Ca1 F7 V1 (P21/m, No. 11) | ML-r2SCAN | m_e*: 16.5 m₀